{"formula": "Sr2BN2I", "sg": "P21/m", "case": "Si_B center", "xc": "ML-DD-RSH-CAM", "remark": "further charges may be stable", "transition level above valence band (+1/0) [eV]": 2.32}